Estimates, from a fitted model

# ML-estimated highest phonon frequency [cm-1]; ML-estimated average volume per atom [Å³]
TiNH, 1346 8.29
RbScF4, 524 16.25
Tl2CuHgCl3O5, 784 19.10
ZrClP, 373 22.9
Lu0.11Si0.89O1.893, 1192 13.03
MgAl2Te4, 345 31.3
Rb0.08Tl1.92Te3Ge, 224 32.7
InNb4S8, 447 20.1
WS2.4N0.6, 831 20.3
Ba2LaZn3O7, 638 15.03
SnSBr, 323 27.3
Tl3PS3, 468 26.1
Nd2LiGe2, 281 23.3
Zr9HgCN14, 1179 12.46
Rb3Al2Si5Se9, 510 28.8
Cs2LiCu(TeO)6 (Fm-3m, cubic), 638 23.4